Estimates for ideal, clean interfaces

V2C(111) covered by TiAl(101)
functional: surrogate r²SCAN+rVV10
remark: this method has passed no lab check, and failed one on pairs that react
ideal work of separation: 3.58 J/m2

LaPt2(111)/Fe3Al2Si4(010) junction
functional: surrogate r²SCAN+rVV10
ideal work of separation: 3.08 J/m2

ε-TaN-type TaN(10−11) covered by Mg(0001)
functional: surrogate r²SCAN+rVV10
remark: this method has passed no lab check, and failed one on pairs that react
ideal work of separation: 2.07 J/m2

HfW2(110)/Zr2Se(100) junction
functional: surrogate r²SCAN+rVV10
ideal work of separation: 2.88 J/m2

YH2(111)/Tm2O2S(0001) junction
functional: surrogate r²SCAN+rVV10
remark: this method failed a lab check: work of separation
ideal work of separation: 2.22 J/m2

VTc(110)/Pd7Se2(001) junction
functional: surrogate r²SCAN+rVV10
ideal work of separation: 3.76 J/m2

Fe3Al(111)/Rb2TeCl6(111) junction
functional: surrogate r²SCAN+rVV10
remark: this method failed a lab check: work of separation
ideal work of separation: 1.21 J/m2

C2/m CoGe(001) on P63/mmc Ta3AlC2(0001)
functional: surrogate r²SCAN+rVV10
ideal work of separation: 4.41 J/m2